Machine-learning estimates, not calculations

With ML-r2SCAN+rVV10, we obtain for copper dialuminide (101) deposited on iron platinum (001) a work of separation of 4.1 J/m².
Calculations on LaMg3(100) deposited on Ni3Sn4(20-1) with ML-r2SCAN+rVV10 yield a work of separation of 2.4 J/m².
Calculations on P6222 NbSi2(0001) on P6/mmm ZrB2(10-11) with ML-r2SCAN+rVV10 yield a work of separation of 3.5 J/m².
With ML-r2SCAN+rVV10, we obtain for HfW2(100) deposited on bismuth ruthenate (100) a work of separation of 5.5 J/m².
With ML-r2SCAN+rVV10, we obtain for Fm-3m Th(100) on P63mc MoN(10-10) a work of separation of 3.4 J/m².
Calculations on HoMg(100) deposited on hexagonal cobalt(0001) with ML-r2SCAN+rVV10 yield a work of separation of 3.3 J/m².
Calculations on SrTl(111) deposited on calcium scandate (001) with ML-r2SCAN+rVV10 (remark: this method failed a lab check: work of separation) yield a work of separation of 0.9 J/m².
With ML-r2SCAN+rVV10, we obtain for Pd7Se4(100) deposited on zinc silicon nitride (010) (remark: this method failed a lab check: work of separation) a work of separation of 1.7 J/m².